formula	symmetry	functional	shear modulus [GPa]
KAuCuTaS4	Ama2, orthorhombic	ML-r²SCAN	9
V5Cr5Sn6Se2	P63/mcm	ML-PBEsol	63